The numbers that follow are not calculations or measurements: all are machine-learned estimates of what the specified method would give. Some random noise has been added.

Surrogate r2SCAN puts the segregation energy (best interface site versus semiconductor bulk, negative values favour pile-up) for substitutional N where V2Ga5 meets SiGe(001) (remark: an idealized interface) at about -2.3 eV.
Entry for one Al atom in an interstitial position located at the Si(001)/LaSn3 boundary (remark: an idealized interface): surrogate r2SCAN bulk-to-interface transfer energy (dopant energy at the best interface site minus that in the semiconductor) = about -2.31 eV.
When W at an interstitial site where amorphous Al0.6Nd0.4O1.5 meets Si(001) (remark: an idealized interface; a learned potential made the glass) is treated with surrogate r2SCAN, the interface segregation energy is 0.1 eV.
According to surrogate r2SCAN, the interface segregation energy (referenced to the dopant inside the semiconductor, negative if the best interface site attracts it) for an interface between PdCoO2 and Si(111) containing the Nb interstitial (remark: an idealized interface) equals about -0.92 eV.
According to surrogate r2SCAN, the segregation energy (energy change on moving the dopant from inside the semiconductor to its most stable interface site) for an interstitial Ag atom at the interface between Bi and Si(111) (remark: an idealized interface) equals -2.3 eV.
With the surrogate r2SCAN functional, the best-site segregation energy (interface minus semiconductor interior) for one C atom in place of a host Si atom placed at the Na-on-Si(110) interface (remark: an idealized interface) works out to -1.2 eV.
The surrogate r2SCAN data give the interfacial segregation energy for substitutional Si on the Ge site at the Ge(110) face beneath a layer of LaSi (remark: an idealized interface) as -0.1 eV.
The short answer is that the surrogate r2SCAN best-site segregation energy (interface minus semiconductor interior) for the Ni_i defect at the interface between ZrSi2 (C49) and Ge(110) (remark: an idealized interface) is -3.2 eV.
Evaluating the dopant segregation energy for the Ca5Si3/Ge(111) interface with one Pd atom in an interstitial position (remark: an idealized interface) with surrogate r2SCAN gives about -1.87 eV.
Within surrogate r2SCAN, the bulk-to-interface transfer energy (dopant energy at the best interface site minus that in the semiconductor) for substitutional As at the LaSe (relaxed from COD 1539378)/Si(111) interface (remark: an idealized interface) comes to about -2.2 eV.
[surrogate r2SCAN] The segregation energy (final minus initial energy as the dopant leaves the semiconductor interior for the best interface site) for the Nb interstitial at the buried interface of amorphous Al2Mg2O5-covered Si(001) (remark: an idealized interface; a learned potential made the glass) is -0.6 eV.
The surrogate r2SCAN functional places the bulk-to-interface transfer energy (dopant energy at the best interface site minus that in the semiconductor) for substitutional Be in the interfacial region of TaGe2 (CrSi2 type)/Ge(111) (remark: an idealized interface) at -0.5 eV.
Note that the surrogate r2SCAN interface segregation energy (referenced to the dopant inside the semiconductor, negative if the best interface site attracts it) for substitutional Al at the interface of Ge(111) with an overlayer of Nb (remark: an idealized interface) is -0.7 eV.
